Estimated by a model fitted to DFT

At the estimated HSE06 level, Mn on Si's site next to Y on Zr's site in zircon, ZrSiO4 shows a pair binding energy for a Fermi level at the valence band's top of 0.66 eV.
At the ML-predicted HSE06 level, a complex of the As-on-Ge substitution and Au occupying one Ge site at nearest-neighbour separation in diamond-cubic Ge (space group Fd-3m) shows a defect-pair binding energy for As_Ge(+1) + Au_Ge(-2) → As_Ge–Au_Ge(-1) of 0.89 eV.
According to estimated HSE06, Au on Si's site next to Ge on Si's site in 4H-SiC (space group P63mc) has a binding energy (positive if they attract) (between neutral defects) of -0.04 eV.
According to estimated HSE06, the Hf_In-Ta_In pair in bixbyite In2O3 has a fixed-charge binding energy for Hf_In(+1) + Ta_In(+2) → Hf_In–Ta_In(+3) of -0.58 eV.